Estimated by a model fitted to DFT

ML-estimated r2SCAN+rVV10 predicts that a MgAu(100) (Pm3̄m)/gallium nitride (110) (F4̄3m) stack (remark: this method failed a lab check: work of separation) has a work of separation of 1.71 J/m². ML-estimated r2SCAN+rVV10 predicts that Ce(001) on V2C(111) (ζ-Fe2N structure) (remark: this method has passed no lab check, and failed one on pairs that react) has a work of separation of 3.2 J/m². ML-estimated r2SCAN+rVV10 predicts that a thulium nitride (100) (Fm3̄m)/CaIn₂P₂(0001) (P6₃/mmc) stack has a work of separation of 1.34 J/m². ML-estimated r2SCAN+rVV10 predicts that a lanthanum chromite (001) (Pnma)/lanthanum zirconate (110) (Fd3̄m) stack has a work of separation of 1.18 J/m². ML-estimated r2SCAN+rVV10 gives Fm-3m ThN(100) on I-42d CuGaS2(110) (remark: this method failed a lab check: work of separation) a work of separation of 1.76 J/m². ML-estimated r2SCAN+rVV10 gives P21/c HfO2(111) on P212121 ZnO2H2(001) a work of separation of 1.39 J/m². ML-estimated r2SCAN+rVV10 predicts that a titanium disilicide (010) (Cmcm)/gallium(III) sulfide (010) (Cc) stack (remark: this method failed a lab check: work of separation) has a work of separation of 1.27 J/m². ML-estimated r2SCAN+rVV10 predicts that a V₃B₄(001) (Immm)/erbium(101̄0) (P6₃/mmc) stack has a work of separation of 3.52 J/m². ML-estimated r2SCAN+rVV10 gives a zirconium(0001) coating on corundum-structured gallium oxide (0001) (remark: this method failed a lab check: a work of adhesion's change between two substrates) a work of separation of 2.59 J/m². ML-estimated r2SCAN+rVV10 predicts that P4/mmm TiAlN2(001) [rock salt (100)] on P-3m1 SrMg2Sb2(0001) (remark: this method failed a lab check: work of separation) has a work of separation of 1.07 J/m². ML-estimated r2SCAN+rVV10 gives a silver tetrafluoroaurate (110) (I4/mcm)/MgAl₂C₂(101̄1) (P3̄m1) stack a work of separation of 1.9 J/m². ML-estimated r2SCAN+rVV10 gives a Zr₃Ge(100) (P4₂/n)/MnPd(001) (P4/mmm) stack a work of separation of 3.38 J/m².